Calculated results with some random noise added

With approximate hybrid DFT (HSE06), we obtain for the complex formed by a Sr-for-Hf substitution and a W-for-Hf substitution in ordered Hf₀.₅Zr₀.₅O₂ (Pc) (an ordered alloy) (remark: some electrons of Sr_Hf–W_Hf(-5) may be the host's own; Sr_Hf–W_Hf(-5) may not be converged; some electrons of W_Hf(-3) may be the host's own) a binding energy (positive if they attract) (Sr_Hf(-2) + W_Hf(-3) → Sr_Hf–W_Hf(-5)) of -0.61 eV.

Calculations on the complex formed by a Ca-for-Al substitution and an Al vacancy in α-Al₂O₃ with approximate hybrid DFT (HSE06) (remark: Ca_Al–v_Al(0) can rearrange into a lower defect; Ca_Al–v_Al can rearrange into a lower defect; v_Al can rearrange into a lower defect) yield a binding energy (positive if they attract) (between neutral defects) of 1.65 eV.

With approximate hybrid DFT (HSE06), we obtain for the complex formed by a N-for-O substitution and a H interstitial in m-ZrO₂ a binding energy (positive if they attract) (N_O(-1) + H_i(+1) → N_O–H_i(0)) of 0.88 eV.

With approximate hybrid DFT (HSE06), we obtain for Ta on Hf's site next to interstitial H in HfO2 (Pca21) a binding energy (positive if they attract) (Ta_Hf(+1) + H_i(-1) → Ta_Hf–H_i(0)) of 0.44 eV.

Calculations on the complex formed by a Ge-for-Al substitution and a Sc-for-Al substitution in wurtzite AlN with approximate hybrid DFT (HSE06) yield a binding energy (positive if they attract) (Ge_Al(-1) + Sc_Al(0) → Ge_Al–Sc_Al(-1)) of -0.05 eV.

With approximate hybrid DFT (HSE06), we obtain for the complex formed by a Be-for-Ga substitution and a Zn-for-Ga substitution in wurtzite GaN (P6₃mc) a binding energy (positive if they attract) (Be_Ga(0) + Zn_Ga(-1) → Be_Ga–Zn_Ga(-1)) of 0.05 eV.

Calculations on the complex formed by a Sn-for-Si substitution and the O self-interstitial in quartz (SiO₂) (P3₂21) with approximate hybrid DFT (HSE06) yield a binding energy (positive if they attract) (Sn_Si(0) + O_i(0) → Sn_Si–O_i(0)) of 0.02 eV.

With approximate hybrid DFT (HSE06), we obtain for the complex formed by a Ga-on-Zn antisite and a W-for-In substitution in InGaZnO₄ (P2/m) (an ordered alloy) a binding energy (positive if they attract) (between neutral defects) of -0.37 eV.

Calculations on In on Si's site next to Pt on Si's site in diamond cubic Si (Fd-3m) with approximate hybrid DFT (HSE06) yield a binding energy (positive if they attract) (In_Si(-1) + Pt_Si(0) → In_Si–Pt_Si(-1)) of 0.7 eV.

With approximate hybrid DFT (HSE06), we obtain for the complex formed by an Al-for-Ge substitution and an As-for-Ge substitution in rutile GeO₂ a binding energy (positive if they attract) (Fermi level at the conduction band's bottom) of -0.24 eV.

Calculations on Hf on Ga's site next to S on O's site in beta-Ga2O3 (C2/m) with approximate hybrid DFT (HSE06) yield a binding energy (positive if they attract) (Hf_Ga(+1) + S_O(+2) → Hf_Ga–S_O(+3)) of -1.08 eV.

Calculations on the complex formed by a Be-for-B substitution and a N vacancy in zinc-blende BN with approximate hybrid DFT (HSE06) (remark: v_N can rearrange into a lower defect) yield a binding energy (positive if they attract) (Be_B(-1) + v_N(+1) → Be_B–v_N(0)) of 1.2 eV.

Calculations on Si on C's site next to interstitial C in 4H-SiC (P63mc) with approximate hybrid DFT (HSE06) (remark: Si_C–C_i(+4) has rearranged away from the named sites; Si_C–C_i(+4) may not be converged) yield a binding energy (positive if they attract) (Si_C(+1) + C_i(+2) + h⁺ → Si_C–C_i(+4)) of 5.32 eV.

With approximate hybrid DFT (HSE06), we obtain for a zinc divacancy in wurtzite ZnO (P6₃mc) a binding energy (positive if they attract) (v_Zn(-2) + v_Zn(-1) → v_Zn–v_Zn(-3)) of -0.16 eV.